Surrogate-model predictions for known or invented materials (not simulated directly)

Task: estimate the ML-hybrid DFT (HSE06) result for monoclinic B14Se5 (P2_1/m).
Answer: estimated band gap 3.03 eV

Q: What does ML-hybrid DFT (HSE06) give for hexagonal Ta2Cr3Cu (P6_3/mmc)?
A: The estimated band gap is 0.00 eV.

Q: What does ML-hybrid DFT (HSE06) give for triclinic F30H28N2O4S4 (P1)?
A: The estimated band gap is 8.04 eV.

Q: What does ML-hybrid DFT (HSE06) give for triclinic Sn11RuSe16S8 (P-1)?
A: The estimated band gap is 0.90 eV.

Q: What does ML-hybrid DFT (HSE06) give for monoclinic Sr4AcU3O12 (C2/m)?
A: The estimated band gap is 2.29 eV.

Q: What does ML-hybrid DFT (HSE06) give for tetragonal CaAu4Cl2O4F20 (P4/mcc)?
A: The estimated band gap is 3.89 eV.

Task: estimate the ML-hybrid DFT (HSE06) result for rhombohedral Ce4Ge3O12 (R3).
Answer: estimated band gap 3.34 eV

Q: What does ML-hybrid DFT (HSE06) give for trigonal Sr3As4O12F2 (P-3)?
A: The estimated band gap is 5.48 eV.